These notes report only estimates from a machine-learned model of what the named methods would give, not calculations or measurements. Some random noise has been added.

With the ML-predicted r2SCAN+rVV10 functional, the film-substrate work of separation (including relaxation, with the impurity remaining on the surface where it is more stable) for Cu(001) on TiO2-ended cubic perovskite-type BaTiO3(001) with 0.46 ML of F where the two meet (remark: this method failed a lab check: a work of adhesion's change between two substrates) works out to 1.21 J/m².
As for one Al atom in an interstitial position at the buried interface of PtGe-covered Si(001) (remark: an idealized interface), the segregation energy with ML-predicted r2SCAN comes out at -3.0 eV.
Checked the ML-predicted r2SCAN interfacial work of separation (both surfaces relaxed, impurity retained by the one that binds it more strongly) for the Cu(111)/trigonal boria-type B2O3(01-11) interface after the addition of N at 1/3 monolayer coverage (remark: not checked against measurements) and got about 0.2 J/m².
The ML-predicted r2SCAN data give the interface segregation energy (referenced to the dopant inside the semiconductor, negative if the best interface site attracts it) for the Au_i defect at the WGe2/Si(111) interface (remark: an idealized interface) as -1.95 eV.
Checked the ML-predicted r2SCAN best-site segregation energy for an interstitial Mn atom located at the Si(001)/amorphous Sc0.6La0.4O1.5 boundary (remark: an idealized interface; a learned potential made the glass) and got about 0.11 eV.
Within the ML-predicted r2SCAN approximation, the relaxed work of separation for the interface between Ni(001) and corundum-type Al2O3(11-20) containing 7.0e14 P atoms per square centimetre (remark: not checked against measurements) takes the value 0.5 J/m².
The short answer is that the ML-predicted r2SCAN+rVV10 work of separation (relaxed, with the impurity staying on whichever surface gives the lower energy) for the Au(001)-on-AlF3(01-12) (rhombohedral trifluoride structure) interface carrying S at a coverage of 0.82 ML (remark: this method failed a lab check: a work of adhesion's change between two substrates) is 0.6 J/m2.
We consider one Na atom in an interstitial position and Mo on the C sublattice in adjacent positions in the C lattice (remark: all defects neutral), for which the ML-predicted HSE06 pair binding energy is 4.53 eV.
For the impurity-modified work of separation of β-YF3-type YF3(010) covered first with Zr at a dose of 7.2e14 cm^-2 and then with Mg(0001) (remark: this method failed a lab check: a work of adhesion's change between two substrates), ML-predicted r2SCAN+rVV10 yields 0.9 J/m².
